Estimates for ideal, clean interfaces

ML-predicted r²SCAN+rVV10 run on Rb₂S(111) with a VRh₃(111) overlayer (remark: this method failed a lab check: work of separation) finished: work of separation per unit area = 0.53 J m⁻²